A fitted model's guesses for known or invented materials (not simulated directly)

glassy HfTiAlLaOx (Hf:Ti:Al:La = 61:20:10:9)
functional: ML-r2SCAN
remark: a learned potential made the glass
ε(0): 20.2

amorphous Si96Zr4 oxynitride with 26% N
functional: ML-r2SCAN
remark: a learned potential made the glass
ε(0): 5.29

amorphous Al59Hf41 oxynitride with 49% N
functional: ML-r2SCAN
remark: a learned potential made the glass
ε(0): 15.4

glassy InGaWZnOx (In:Ga:W:Zn = 35:27:24:14)
functional: ML-r2SCAN
remark: a learned potential made the glass
ε(0): 13.5

glassy TeNbGeBiOx (Te:Nb:Ge:Bi = 46:36:10:8)
functional: ML-r2SCAN
remark: a learned potential made the glass
ε(0): 22.8

amorphous Hf63Si17Nb13Mo7 oxide
functional: ML-r2SCAN
remark: a learned potential made the glass
ε(0): 15.4

melt-quenched amorphous Nb–Si (67 at.% Nb and 33 at.% Si, 2.815 g/cc)
functional: ML-r2SCAN
remark: a learned potential made the glass
ε(0): 17.7

glassy AlZnZrOx (Al:Zn:Zr = 52:37:11)
functional: ML-r2SCAN
remark: a learned potential made the glass
ε(0): 11.5

glassy WInSnOx (W:In:Sn = 61:25:14)
functional: ML-r2SCAN
remark: a learned potential made the glass
ε(0): 11.2

amorphous Zr77Mo23 oxynitride with 51% N
functional: ML-r2SCAN
remark: a learned potential made the glass
ε(0): 28.8

glassy Ta–As–Te (18 at.% Ta, 11 at.% As and 71 at.% Te)
functional: ML-r2SCAN
remark: a learned potential made the glass
ε(0): 25.8

glassy Ge–As–Te (25 at.% Ge, 10 at.% As and 65 at.% Te)
functional: ML-r2SCAN
remark: a learned potential made the glass
ε(0): 25.1